- a-Si-La-Al-O-N (cation ratio Si:La:Al = 68:27:5, N/(N+O) = 0.19): ML-r2SCAN+rVV10 (remark: a learned potential made the glass) formation energy -2.83 eV/atom
- a-Al-Hf-O-N (cation ratio Al:Hf = 50:50, N/(N+O) = 0.59): ML-r2SCAN+rVV10 (remark: a learned potential made the glass) formation energy -2.29 eV/atom
- a-TaAlTiO$_x$ (Ta:Al:Ti = 61:30:9): ML-r2SCAN+rVV10 (remark: a learned potential made the glass) formation energy -3.09 eV/atom
- a-InPAlNaO$_x$ (In:P:Al:Na = 71:13:11:5): ML-r2SCAN+rVV10 (remark: a learned potential made the glass) formation energy -2.09 eV/atom
- amorphous Zn38Sn28In26Ge8 oxide: ML-r2SCAN+rVV10 (remark: a learned potential made the glass) formation energy -1.71 eV/atom
- amorphous Si86Ta14 oxide: ML-r2SCAN+rVV10 (remark: a learned potential made the glass) formation energy -2.98 eV/atom
- a-ZrTiScLaO$_x$ (Zr:Ti:Sc:La = 45:28:18:9): ML-r2SCAN+rVV10 (remark: a learned potential made the glass) formation energy -3.62 eV/atom
- amorphous bismuth indium gallium oxide (In/(Bi+In+Ga) = 0.37, Ga/(Bi+In+Ga) = 0.21): ML-r2SCAN+rVV10 (remark: a learned potential made the glass) formation energy -1.64 eV/atom
- Ta–Ni–Al amorphous alloy (87 at.% Ta, 11 at.% Ni and 2 at.% Al): ML-r²SCAN (remark: a learned potential made the glass) formation energy 0.11 eV/atom
- amorphous Si37Sn30Zn22W11 oxide: ML-r2SCAN+rVV10 (remark: a learned potential made the glass) formation energy -2.22 eV/atom
- a-TiNbO$_x$ (Ti:Nb = 75:25): ML-r2SCAN+rVV10 (remark: a learned potential made the glass) formation energy -3.17 eV/atom
- amorphous Hf64La27Si9 oxide: ML-r2SCAN+rVV10 (remark: a learned potential made the glass) formation energy -3.70 eV/atom
- Cr–Pt amorphous alloy (64 at.% Cr and 36 at.% Pt): ML-r²SCAN (remark: a learned potential made the glass) formation energy 0.01 eV/atom
- a-Si–Te–S (13 at.% Si, 51 at.% Te and 36 at.% S): ML-r2SCAN+rVV10 (remark: a learned potential made the glass) formation energy -0.17 eV/atom
- amorphous Co71Sc14Si10Ta5 oxide: ML-r2SCAN+rVV10 (remark: a learned potential made the glass) formation energy -2.27 eV/atom
- a-Ge–P–Se (24 at.% Ge, 12 at.% P and 64 at.% Se): ML-r2SCAN+rVV10 (remark: a learned potential made the glass) formation energy -0.13 eV/atom
- a-Ga–As–Te (43 at.% Ga, 38 at.% As and 19 at.% Te): ML-r2SCAN+rVV10 (remark: a learned potential made the glass) formation energy -0.17 eV/atom
- amorphous In55Fe24Ta21 oxide: ML-r2SCAN+rVV10 (remark: a learned potential made the glass) formation energy -2.22 eV/atom
- a-Ga–Se–S (3 at.% Ga, 55 at.% Se and 42 at.% S): ML-r2SCAN+rVV10 (remark: a learned potential made the glass) formation energy 0.07 eV/atom
- Co–Ti amorphous alloy (87 at.% Co and 13 at.% Ti): ML-r²SCAN (remark: a learned potential made the glass) formation energy 0.01 eV/atom
- a-Ge–Te–Se (39 at.% Ge, 46 at.% Te and 15 at.% Se): ML-r2SCAN+rVV10 (remark: a learned potential made the glass) formation energy 0.01 eV/atom
- amorphous zinc aluminum indium oxide (Al/(Zn+Al+In) = 0.14, In/(Zn+Al+In) = 0.05): ML-r2SCAN+rVV10 (remark: a learned potential made the glass) formation energy -1.82 eV/atom
- Ta–Ni–La amorphous alloy (67 at.% Ta, 18 at.% Ni and 15 at.% La): ML-r²SCAN (remark: a learned potential made the glass) formation energy 0.14 eV/atom
- a-InGeNbO$_x$ (In:Ge:Nb = 66:24:10): ML-r2SCAN+rVV10 (remark: a learned potential made the glass) formation energy -1.91 eV/atom